Estimates for ideal, clean interfaces

ML-r²SCAN+rVV10 predicts that cubic iridium(110) deposited on cubic rubidium sulfide (110) (remark: this method failed a lab check: work of separation) has a work of separation of 1.63 J/m². ML-r²SCAN+rVV10 predicts that δ-NbN(100) deposited on monoclinic Nb6C5(11-1) has a work of separation of 2.9 J/m². ML-r²SCAN+rVV10 predicts that orthorhombic LaRh(111) deposited on tetragonal germanium dioxide (110) (remark: this method failed a lab check: work of separation) has a work of separation of 2.24 J/m². ML-r²SCAN+rVV10 gives Pm-3m ScPt3(110) on R-3m KYS2(10-14) (remark: this method failed a lab check: work of separation) a work of separation of 1.85 J/m². ML-r²SCAN+rVV10 predicts that rhombohedral RbTmS2(0001) deposited on hexagonal CaAgP(10-10) has a work of separation of 1.12 J/m². ML-r²SCAN+rVV10 gives orthorhombic Pb2OClF(010) deposited on orthorhombic barium zinc fluoride (010) a work of separation of 0.26 J/m². ML-r²SCAN+rVV10 gives Pm-3m TbMg(100) on P4/nmm SnO(001) (remark: this method failed a lab check: work of separation) a work of separation of 1.8 J/m². ML-r²SCAN+rVV10 gives bcc niobium(110) deposited on monoclinic zirconium triselenide (001) (remark: this method failed a lab check: work of separation) a work of separation of 3.19 J/m².